Estimates from a network trained on simulations for possibly hypothetical materials (not calculations)

When HfZnGa<sub>6</sub> (P4/mmm, tetragonal) is calculated with ML-r2SCAN (remark: without LO-TO splitting), the highest-frequency Γ mode without LO–TO splitting is 224 1/cm.